Machine-learning estimates, not calculations

Ca₂Ge(100) [Pnma] grown on InSb(100) [F-43m]
functional: ML-predicted r²SCAN+rVV10
work of separation W_sep: 1.2 J/m²

Ir(110) [Fm-3m] grown on HfC(100) [Fm-3m]
functional: ML-predicted r²SCAN+rVV10
work of separation W_sep: 3.7 J/m²

Cu₂O(110) [Pn-3m] grown on B₆As(10-11) [R-3m]
functional: ML-predicted r²SCAN+rVV10
work of separation W_sep: 1.8 J/m²

Mo₃Si(100) [Pm-3n] grown on CsF(100) [Fm-3m]
functional: ML-predicted r²SCAN+rVV10
remark: this method failed a lab check: work of separation
work of separation W_sep: 0.74 J/m²

Pm-3m ErMg(110) on P-3m1 Ge2Sb2Te5(0001)
functional: ML-predicted r²SCAN+rVV10
remark: this method failed a lab check: work of separation
work of separation W_sep: 2.07 J/m²

P-3m1 Ta2C(01-11) on Pnma Nb2C(201)
functional: ML-predicted r²SCAN+rVV10
work of separation W_sep: 3.9 J/m²

Ia-3 Tm2O3(110) on P4/nmm LaOF(100)
functional: ML-predicted r²SCAN+rVV10
work of separation W_sep: 1.45 J/m²

interface between Ca(111) and TiSi(110) (FeB type)
functional: ML-predicted r²SCAN+rVV10
remark: this method has passed no lab check, and failed one on pairs that react
work of separation W_sep: 1.85 J/m²

Mg(0001) [P6₃/mmc] grown on Rb₂PtS₂(001) [Immm]
functional: ML-predicted r²SCAN+rVV10
remark: this method failed a lab check: work of separation
work of separation W_sep: 0.27 J/m²

ScPt(111) [Pm-3m] grown on PdTe₂(0001) [P-3m1]
functional: ML-predicted r²SCAN+rVV10
work of separation W_sep: 2.13 J/m²

Cu₃Sn(100) [Pmmn] grown on Cr₃C₂(001) [Pnma]
functional: ML-predicted r²SCAN+rVV10
work of separation W_sep: 3.09 J/m²

GeTe(111) [Fm-3m] grown on KLaS₂(0001) [R-3m]
functional: ML-predicted r²SCAN+rVV10
work of separation W_sep: 0.65 J/m²